In place of calculations or measurements, all entries below give a machine-learned model's estimate of what the named method would yield. Some random noise has been added.

We consider one O atom in an interstitial position added to a single N2V defect in silicon, for which the surrogate HSE06 attachment energy (one extra neutral interstitial joining a neutral cluster, positive if bound) is about 2.6 eV.
The pair binding energy (neutral charge states, negative if unbound) for interstitial Cu with O substituting for Ge as its nearest neighbour in germanium, according to surrogate HSE06, is about 1.6 eV.
Surrogate HSE06 | a pair of adjacent defects in Si (Fd-3m) comprising an extra Pd atom between lattice sites and the Au_i defect | defect binding energy (pair and separate parts all uncharged, positive means bound) | about 0.8 eV
For the binding energy (cost of moving the two defects far apart, all species neutral) for Ge (Fd-3m) with the F_Ge substitutional defect sitting right next to substitutional Sr, the surrogate HSE06 value is 3.0 eV.
With exchange and correlation described by surrogate HSE06, the defect-pair binding energy (all species neutral, positive for attraction) for a substitutional Co atom and W at a site normally held by Si in adjacent positions in the Si lattice is 1.0 eV.
For the interstitial trapping energy (energy before capture minus energy after, neutral charge states throughout) of an interstitial Sc atom added to a vacancy decorated with four Zn on adjacent substitutional sites in silicon, surrogate HSE06 yields 2.7 eV.
Density functional theory with surrogate HSE06 puts the trapping energy (energy released when the neutral cluster binds one more neutral interstitial) for the complex formed when the N interstitial joins a dopant-vacancy complex of composition TeV in Ge (Fd-3m) at 2.80 eV.
For a system consisting of a single BiSeV defect in Ge (Fd-3m), the surrogate HSE06 total neutral-cluster binding energy is 4.21 eV.
